Machine-learning estimates, not calculations

Within ML-estimated r2SCAN+rVV10, the cubic LaZn (111)/tetragonal TiAl3 (001) interface is found to have a work of separation of 2.47 J/m².
P-3m1 ZrTe2(0001) on Pm-3m BaSnO3(100) was studied in ML-estimated r2SCAN+rVV10 (remark: this method failed a lab check: work of separation), where its work of separation equals 0.37 J/m².